Estimated by a model fitted to DFT

When Pm-3m TbZn(110) on P4/mbm Hf3Ge2(100) is calculated with ML-r2SCAN+rVV10, the work of separation is 2.69 J/m2.